AuInCr₄S₈ [F4̄3m], Crᵢ center, in the growth regime where the defect forms most readily by ML-r2SCAN+rVV10 with HSE06 band edges (remark: further charges may be stable) => defect formation energy E^f for a mid-gap Fermi level 2.41 eV